Estimates, from a fitted model

# ML-estimated incompressibility [GPa]
Al₀.₈Co₆.₃₂W₀.₅₂₈Nb₀.₃₅₂ is 206
Nb₀.₃Sb₀.₇O₂ is 70
Ni₀.₁₈Au₀.₈₂ is 173
Ti2.77Al1.23 is 111
Ti3.69Lu0.31 is 97
AsTi₃ is 129
Mn₀.₈₄Fe₀.₁₆CoGe is 136
HfNbScTi is 90
Cr₂NbO₈V is 118
Lu0.992Nd0.008As0.99P0.01O4 is 155
CoGaO₃ is 221
Cu₅In₂Te₆ is 44.1
AuRh is 207
NaTe2O6 is 86
PbO₀.₉S₀.₁ is 22.6
BiO₃Sm is 84
CaGa₄Si₁₂ is 83
In2SnSe5 is 27.2
Fm-3m Nb0.6V0.4C0.964 is 295
LaO₁₄P₅ is 54
Ca₉Nb₉.₃Ru₀.₇O₃₀ is 153
SnTe₃V is 36.6
CsF₃Zn is 43.3
AlSe₈V₄ is 86